Surrogate-model predictions

crystal	space group	theory	volume [Å³/atom]
O12Ru3Sr	R3c	ML-r2SCAN	18.6
AgCa3Sn12	P4/mmm	ML-r2SCAN	26.1
FGe2S4	P2_1/c	ML-r2SCAN	24.0
AsCr4N2Si	P-6m2	ML-r2SCAN	11.7
Y7HoO8F8	Cmmm	ML-r2SCAN	13.1
CoMnN3O6P3	P2_1/c	ML-r2SCAN+U	11.7
BiF3H8O2PbTe2	R3m	ML-optB86b-vdW	14.2
CoOs3Sr	P2/m	ML-r2SCAN	18.4
Ge2LiO6Y	P2	ML-r2SCAN	12.2
Sr2OSe	Pmmn	ML-r2SCAN+rVV10	24.7
Li6O8TaTe	P2	ML-HSE06	9.82
Ca3InN3	P4/mmm	ML-r2SCAN	17.1